Estimates for ideal, clean interfaces

ScRh3(111)/La2Pd2O5(110) junction by surrogate r²SCAN+rVV10 (remark: this method failed a lab check: work of separation) -> interface separation energy 2.08 J/m2